Task: estimate the ML-r2SCAN result for AgAl3Ca3 (Cmcm).
Answer: elastic shear modulus 26.9 GPa

Task: estimate the ML-r2SCAN result for a Ta3Sc gate electrode on a-HfO2 (remark: a learned potential made the glass).
Answer: work per unit area to separate the interface without relaxation 3.75 J m⁻²

Task: estimate the ML-r2SCAN result for PtPd15Fe4 (P4/mmm).
Answer: predicted bandgap energy 0.00 eV

Task: estimate the ML-HSE06 result for Li2IrN (P21/c).
Answer: predicted bandgap energy 0.00 eV